crystal, space group, method, volume [A^3/atom]
HfNbSi, P63/mmc, ML-DFT (r2SCAN), 17.5
CeCrCu10Ru2O14, P21/c, ML-r2SCAN+U, 11.8
LiC3O3N3H3I, R3m, ML-r2SCAN+rVV10, 12.6
RbLa2CuW4O16, P1, ML-hybrid DFT (HSE06), 14.2